Estimated by a model fitted to DFT

Q: What does estimated r2SCAN+rVV10 give for Ru(0001) on a BaZrO3(110) substrate (remark: this method failed a lab check: work of separation)?
A: The ideal work of separation (W_sep) is 1.6 J/m^2.

Q: What does estimated r2SCAN+rVV10 give for the Pt3Sn(111)/scheelite-structured CaWO4(112) interface (remark: this method failed a lab check: a work of adhesion's change between two substrates)?
A: The separation work is 0.66 J/m^2.

Task: estimate the estimated r2SCAN+rVV10 result for Au(111) on a Rb2SnCl6(100) substrate (remark: this method failed a lab check: work of separation).
Answer: ideal work of separation (W_sep) 0.26 J/m^2

Q: What does estimated r2SCAN+rVV10 give for I4/mcm TiSb2(101) on P21/c Pd7Se2(001)?
A: The ideal work of separation (W_sep) is 2.47 J/m^2.

Task: estimate the estimated r2SCAN+rVV10 result for the CuAu(101)/β-NaFeO2-structured LiGaO2(010) interface (remark: this method failed a lab check: a work of adhesion's change between two substrates).
Answer: separation work 1.14 J/m^2

Q: What does estimated r2SCAN+rVV10 give for Fd-3m Ti2C(111) on Im-3m W(110)?
A: The ideal work of separation (W_sep) is 5.9 J/m^2.

Q: What does estimated r2SCAN+rVV10 give for SmRh(100) on a NbC(100) substrate?
A: The ideal work of separation (W_sep) is 3.24 J/m^2.

Q: What does estimated r2SCAN+rVV10 give for BaPd(010) on a SrPd5(10-10) substrate?
A: The ideal work of separation (W_sep) is 2.15 J/m^2.

Task: estimate the estimated r2SCAN+rVV10 result for TbMg(100) on a Cu3Al(001) substrate.
Answer: ideal work of separation (W_sep) 2.72 J/m^2

Task: estimate the estimated r2SCAN+rVV10 result for P6/mmm YCo5(11-21) on Pmn21 Te2SO7(010) (remark: this method failed a lab check: work of separation).
Answer: ideal work of separation (W_sep) 0.88 J/m^2

Q: What does estimated r2SCAN+rVV10 give for Ru2B3(10-11) on a TbTe(100) substrate?
A: The ideal work of separation (W_sep) is 2.25 J/m^2.

Q: What does estimated r2SCAN+rVV10 give for Co2Al9(001) on a NiAs(10-10) substrate?
A: The ideal work of separation (W_sep) is 2.09 J/m^2.

Task: estimate the estimated r2SCAN+rVV10 result for R-3m HgIn(10-14) on Fm-3m TbTe(100).
Answer: ideal work of separation (W_sep) 1.01 J/m^2

Q: What does estimated r2SCAN+rVV10 give for Zn(0001) on an Ag2GeS3(100) substrate (remark: this method failed a lab check: work of separation)?
A: The ideal work of separation (W_sep) is 0.7 J/m^2.

Task: estimate the estimated r2SCAN+rVV10 result for ScNi2(100) on a SrZrN2(10-14) substrate (remark: this method failed a lab check: work of separation).
Answer: ideal work of separation (W_sep) 2.52 J/m^2

Task: estimate the estimated r2SCAN+rVV10 result for Fm-3m ThN(100) on P63/mmc AuSn(0001).
Answer: ideal work of separation (W_sep) 2.29 J/m^2

Task: estimate the estimated r2SCAN+rVV10 result for the Ti(0001)/rock salt-structured NbC(001) interface (remark: this method has passed no lab check, and failed one on pairs that react).
Answer: separation work 4.06 J/m^2

Task: estimate the estimated r2SCAN+rVV10 result for WN(10-12) on a NbIr3(100) substrate.
Answer: ideal work of separation (W_sep) 6.4 J/m^2

Q: What does estimated r2SCAN+rVV10 give for Rh(111) on HfC(110) (rock salt structure) (remark: this method has passed no lab check, and failed one on pairs that react)?
A: The separation work is 5.12 J/m^2.

Task: estimate the estimated r2SCAN+rVV10 result for the Ni(001)/aluminium diboride-structured ScB2(10−11) interface (remark: this method has passed no lab check, and failed one on pairs that react).
Answer: separation work 4.22 J/m^2

Task: estimate the estimated r2SCAN+rVV10 result for HgIn(11-20) on a Pt3Si(11-1) substrate.
Answer: ideal work of separation (W_sep) 2.28 J/m^2

Q: What does estimated r2SCAN+rVV10 give for CaNb2O4(010) on a CaPdF6(11-20) substrate?
A: The ideal work of separation (W_sep) is 3.22 J/m^2.

Q: What does estimated r2SCAN+rVV10 give for Mo3Ga(111) on a TmAu(100) substrate?
A: The ideal work of separation (W_sep) is 3.51 J/m^2.

Task: estimate the estimated r2SCAN+rVV10 result for VIr3(111) on a Ta(110) substrate.
Answer: ideal work of separation (W_sep) 5.86 J/m^2

Task: estimate the estimated r2SCAN+rVV10 result for YbIn(100) on a Ge2ON2(110) substrate (remark: this method failed a lab check: work of separation).
Answer: ideal work of separation (W_sep) 2.91 J/m^2

Task: estimate the estimated r2SCAN+rVV10 result for Tl(10-10) on a Ta(110) substrate.
Answer: ideal work of separation (W_sep) 2.23 J/m^2

Q: What does estimated r2SCAN+rVV10 give for the Cu3Au(111)/Sr-terminated orthorhombic perovskite-structured SrSnO3(010) interface (remark: this method failed a lab check: a work of adhesion's change between two substrates)?
A: The separation work is 0.91 J/m^2.

Q: What does estimated r2SCAN+rVV10 give for cubic CdS(100) on a Nb2Se9(001) substrate?
A: The ideal work of separation (W_sep) is 0.28 J/m^2.

Q: What does estimated r2SCAN+rVV10 give for CeO2(110) on a BaO(100) substrate?
A: The ideal work of separation (W_sep) is 0.8 J/m^2.

Q: What does estimated r2SCAN+rVV10 give for CoB(001) on a bcc W(111) substrate?
A: The ideal work of separation (W_sep) is 4.57 J/m^2.

Q: What does estimated r2SCAN+rVV10 give for Ti2O(10-10) on a Zr3AlN(001) substrate?
A: The ideal work of separation (W_sep) is 3.75 J/m^2.

Q: What does estimated r2SCAN+rVV10 give for CsCl(100) on a TiS2(0001) substrate?
A: The ideal work of separation (W_sep) is 0.16 J/m^2.